ML estimates (not first-principles results).

- MgSb2Te4 (R-3m, no. 166): ML-r2SCAN meta-GGA compression modulus 23.5 GPa
- Cu in Au at 550 K: ML-r2SCAN meta-GGA grain boundary segregation free energy -0.15 eV
- La5Si2GeN (Cm, no. 8), (001) facet: ML-r2SCAN meta-GGA surface energy σ 0.71 J m-2
- ζ-Fe2N-type Mo2C(110)–Rh(001) interface: ML-r²SCAN+rVV10 (remark: this method failed a lab check) work of separation 4.96 J m-2
- a-Si18.5Y10.7Sr8.6Ti3.3O40.7N18.3: an ML model of a learned potential mass density ρ_m 3.88 g/cm3
- amorphous gallium-arsenic-tellurium-sulfur (13 at.% Ga, 24 at.% As, 53 at.% Te and 10 at.% S): an ML model of a learned potential mass density ρ_m 5.12 g/cm3
- Re in Pt at 850 K: ML-r2SCAN meta-GGA grain boundary segregation free energy 0.00 eV
- Ta12CrO33 (C2, no. 5): ML-HSE06 hybrid DFT ion-clamped dielectric constant 4.41
- Al4TeAs2C2S10 (P-1), at 300 K: ML-r2SCAN meta-GGA monoisotopic lattice thermal conductivity 3.9 W/m·K
- LiAlSn (F-43m, no. 216): ML-HSE06 hybrid DFT estimated band gap E_g 0.25 eV
- Mo2GaC(0001)/ZnSe(110): ML-r²SCAN+rVV10 with HSE06 band edges (remark: this method failed a lab check) n-type SBH 0.31 eV
- Hf0.7B0.3O1.85/4H-SiC heterojunction: ML-r²SCAN with hybrid band edges (remark: a learned potential made the glass; this method failed a lab check) conduction band offset ΔE_c (positive if lower in 4H-SiC) 1.25 eV
- La0.5Y0.5ScO3/LaAlO3 heterostructure, strained to NdGaO3 (001): an ML model of a dielectric-dependent hybrid with spin–orbit coupling (remark: this method failed a lab check) valence band offset ΔE_v (positive if lower in LaAlO3) 0.02 eV
- crystalline Zr3ScN4 on amorphous Al2O3 with 7 O/nm² between them: ML-r2SCAN meta-GGA (remark: a learned potential made the glass) unrelaxed W_sep 4.13 J m-2
- Mo5W17GeAs (P2/m): ML-r2SCAN meta-GGA shear modulus 135 GPa
- Fe9Rh7 (Pm-3m, no. 221): ML-r²SCAN, quasi-harmonic to first order r2SCAN-calculated average linear thermal expansivity at T = 300 K 9.3 ×10⁻⁶ K⁻¹
- Zn2GaTaN4 (Pbca), neutral N vacancy, N-rich: ML-r2SCAN meta-GGA defect formation enthalpy ΔH_f 3.34 eV
- Li6Ge2O7 (P-42_1m, no. 113), (001) facet: ML-r2SCAN meta-GGA surface energy σ 0.70 J m-2
- Mg2ScPt7As3 (I-4m2, no. 119), V_Mg⁰ center, Mg-rich: ML-r2SCAN meta-GGA defect formation enthalpy ΔH_f 2.77 eV
- C13H14O4 (P-1), (110) surface, from the bulk band edges: ML-r2SCAN meta-GGA IP 5.63 eV
- Sc8P3Se4 (C2/m, no. 12): ML-r2SCAN meta-GGA shear modulus 56 GPa
- W3Be/HfO2 interface: ML-r2SCAN meta-GGA (remark: a learned potential made the glass; this method failed a lab check) WF_eff 3.83 eV
- amorphous germanium-tellurium-selenium (14 at.% Ge, 20 at.% Te and 66 at.% Se): ML-r²SCAN with HSE06's shift (remark: a learned potential made the glass; this method failed a lab check) estimated E_Tauc 1.21 eV
- Ir2AuGe3 (P2_12_12_1, no. 19), (001) facet: ML-r2SCAN meta-GGA surface energy σ 1.13 J m-2